# Predictions of a model fitted to DFT (not calculations)

We ran ML-r2SCAN+U and HSE06 on Co(SO4)Br [P-1] and found that its refractive index anisotropy (Δn) is 0.392.
We ran ML-PBE0, of the electrons alone, at long wavelengths on RbZnPtOF5 [Imma] and found that its refractive index anisotropy (Δn) is 0.198.
When La3MgFeGeO9 [P1] is calculated with ML-DFT (r2SCAN), the refractive index anisotropy (Δn) is 0.049.
When PbPa2O6 [No. 164] is calculated with ML-hybrid DFT (HSE06), the refractive index anisotropy (Δn) is 0.068.
We ran ML-r2SCAN and r2SCAN+rVV10 on Mg2Cd4As3Cl6 [No. 12] and found that its refractive index anisotropy (Δn) is 0.265.
When HfH4 [C2/c] is calculated with ML-DFT (r2SCAN), the refractive index anisotropy (Δn) is 0.328.
We ran ML-hybrid DFT (HSE06) on NaYCr2O8 [P-3m1] and found that its refractive index anisotropy (Δn) is 0.087.
When Ba4PbSe5 [No. 79] is calculated with ML-r2SCAN and r2SCAN+rVV10, the refractive index anisotropy (Δn) is 0.047.
When NaSr2IO6 [P21/c] is calculated with ML-r2SCANh, of the electrons alone, at long wavelengths, the refractive index anisotropy (Δn) is 0.014.
When TiMoSe4 [No. 187] is calculated with ML-hybrid DFT (HSE06), the refractive index anisotropy (Δn) is 1.589.
We ran ML-r2SCAN and HSE06 on AgTeO4 [No. 15] and found that its refractive index anisotropy (Δn) is 0.430.
When Mn2ZnAs2 [P42/nmc] is calculated with ML-hybrid DFT (HSE06), the refractive index anisotropy (Δn) is 0.061.
When CsTa3O8 [No. 72] is calculated with ML-DFT (r2SCAN), the refractive index anisotropy (Δn) is 0.124.
We ran ML-DFT (r2SCAN) on BaGd4Nb4SeS4O14 [Pmn21] and found that its refractive index anisotropy (Δn) is 0.270.
When ZnIn2Te2Se2 [No. 1] is calculated with ML-hybrid DFT (HSE06), the refractive index anisotropy (Δn) is 0.101.
We ran ML-r2SCAN+U and HSE06 on MgInRhO4 [No. 91] and found that its refractive index anisotropy (Δn) is 0.020.
When monocalcium aluminate (CaAl2O4) [No. 62] is calculated with ML-r2SCAN, of the electrons alone, at long wavelengths, the refractive index anisotropy (Δn) is 0.019.
When Nd2W4O15 [No. 14] is calculated with ML-HSE06, on the structure from r2SCAN+U, of the electrons alone, at long wavelengths, the refractive index anisotropy (Δn) is 0.053.
We ran ML-DFT (r2SCAN) on SrRh2S4 [Fd-3m] and found that its refractive index anisotropy (Δn) is 0.066.
We ran ML-r2SCAN, of the electrons alone, at long wavelengths on LaMg(CN2)N [No. 160] and found that its refractive index anisotropy (Δn) is 0.350.
When CdGa2S2Se2 [No. 5] is calculated with ML-hybrid DFT (HSE06), the refractive index anisotropy (Δn) is 0.036.
We ran ML-hybrid DFT (HSE06) on Li6MoN4 [No. 137] and found that its refractive index anisotropy (Δn) is 0.134.
We ran ML-DFT (r2SCAN) on AmTeO5 [No. 2] and found that its refractive index anisotropy (Δn) is 0.292.
When Ga2AlV3S12 [C2/m] is calculated with ML-r2SCAN+U, of the electrons alone, at long wavelengths, the refractive index anisotropy (Δn) is 1.074.